LaPt5/silicon(111) Schottky contact, with interfacial Ge; ML-r2SCAN with HSE06 band edges (remark: this method failed a lab check); electron barrier: 0.68 eV
Pr2BC2 (space group C2/m); ML-PBEsol; bulk modulus: 99 GPa
monoclinic AcTaO4 (20-1) surface (space group P2_1/c, no. 14), from the bulk band edges; ML-HSE06; ionization potential: 7.46 eV
indium-germanium-selenium glass (9 at.% In, 9 at.% Ge and 82 at.% Se); ML-r2SCAN+rVV10 (remark: a learned potential made the glass); formation energy: -0.12 eV/atom